Estimates, from a fitted model

Columns: ML-estimated Debye characteristic temperature [K]; ML-estimated atomic volume [Å³]; ML-estimated melting temperature T_m [kelvin]; ML-estimated thermal conductivity λ [W/(cm K)]; ML-estimated hardness [HV]
In₀.₇Ga₀.₃ = 146, 24.2, 360, 0.53, 69
CoNiSe [Pnma] = 299, 13.78, 1200, 0.050, 294
dibromine oxide (Br₂O) = 137, 25.0, 320, 0.017, 96
RbFeZrTe₃ = 155, 31.0, 1200, 0.008, 170
Sr₂Co₃As₂O₂ = 272, 16.08, 1500, 0.044, 617
YTaS = 302, 19.70, 2200, 0.14, 507
FeSe₀.₉₇Te₀.₀₃ = 205, 19.39, 1200, 0.042, 191
Nb₃Co = 399, 16.14, 1800, 0.23, 782
MnSb₃Rh = 233, 22.1, 1100, 0.027, 401
CsAg5S3 = 164, 23.0, 1000, 0.0023, 62
ZnNdPd = 207, 20.7, 1200, 0.13, 395
Cr₄Ge₂W₈ = 351, 14.45, 2100, 0.12, 1131
SbFe₂ = 257, 15.37, 1200, 0.070, 317
Nd₇O₁₂ = 359, 15.32, 2500, 0.034, 633
Y2CdIn8I16 = 116, 39.5, 660, 0.0033, 67
tricobalt nitride (Co₃N) = 429, 9.86, 1300, 0.067, 736
MgBi3Rh = 142, 25.3, 780, 0.077, 202
Sr₂MnZn₂P₂O₂ = 290, 16.86, 1500, 0.024, 573
Si₄Sb₂Au = 268, 22.2, 900, 0.09, 426
Sn₂PPb₂ = 142, 27.9, 590, 0.11, 124
PN = 528, 13.00, 910, 0.48, 1088
triberyllium diphosphide (Be₃P₂) = 751, 12.79, 2000, 0.20, 913
Ba₀.₇₁₂Sc₀.₁₇₈P₁₂Ir₄ = 396, 16.28, 1800, 0.072, 1218
Sc₅Gd₃O₁₂ = 538, 12.62, 2500, 0.036, 1028
Sm3Pd4P4 = 291, 17.65, 1800, 0.12, 499
Ba₅CaSe₆ = 212, 33.9, 1900, 0.024, 182
Ca₃In₄Rh₈ = 283, 17.98, 1600, 0.40, 478
Mn₂.₁₅Ir₅Al₀.₇B₁.₃ = 302, 12.91, 1800, 0.12, 712
Ir₀.₉₁S₁.₉₄O₀.₀₆ = 327, 16.48, 1600, 0.14, 887
rhombohedral Ni₀.₇Co₀.₃S [R3m] = 371, 14.71, 1300, 0.080, 245
Al₀.₅₈Tm₀.₀₇₂La₀.₂₈₈Se₂ = 213, 25.8, 1300, 0.0072, 228
Zr₀.₉Ge₀.₁Sb₁.₄Se₀.₅ = 292, 23.5, 1600, 0.058, 383